Output of a DFT surrogate (not first-principles results)

With ML-DFT-HSE06, we obtain for Rh2Sr3O8(110) surface (C2/m, monoclinic) (from the bulk band edges) an electron affinity of 3.17 eV.

With ML-r2SCAN+rVV10, we obtain for TeHg2(001) surface (C2, monoclinic) (from the bulk band edges) an electron affinity of 4.26 eV.

With ML-r2SCAN+rVV10, we obtain for SnTl2Te(101) surface (I-42d, tetragonal) (from the bulk band edges) an electron affinity of 4.13 eV.

With ML-DFT-HSE06, we obtain for ZnCu2SiTe2Se2(111) surface (Fmm2, orthorhombic) (from the bulk band edges) an electron affinity of 4.27 eV.

Calculations on Fe3Sb2O4Br4(110) surface (Cmce, orthorhombic) (from the bulk band edges) with ML-DFT-HSE06 yield an electron affinity of 3.37 eV.

Calculations on RhY2SrO6(001) surface (P2_1/c, monoclinic) (from the bulk band edges) with ML-DFT-r2SCAN yield an electron affinity of 3.28 eV.

With ML-DFT-r2SCAN, we obtain for potassium perrhenate(0001) surface (R-3m, rhombohedral) (from the bulk band edges) an electron affinity of 2.49 eV.

With ML-DFT-HSE06, we obtain for CuPbGe2O6(010) surface (P2_1/c, monoclinic) (from the bulk band edges) an electron affinity of 3.92 eV.

Calculations on HgCuTlSiSe4(103) surface (I-4, tetragonal) (from the bulk band edges) with ML-DFT-r2SCAN yield an electron affinity of 4.50 eV.

With ML-DFT-HSE06, we obtain for silver niobate(210) surface (Pm-3m, cubic) (from the bulk band edges) an electron affinity of 4.21 eV.

With ML-DFT-HSE06, we obtain for In2Cs2SiSe6(114) surface (I4/mcm, tetragonal) (from the bulk band edges) an electron affinity of 2.95 eV.

With ML-r2SCAN+rVV10, we obtain for the (010) surface of Cs6Sn5AtCl15 (Pnnm) (from the bulk band edges) an electron affinity of 2.71 eV.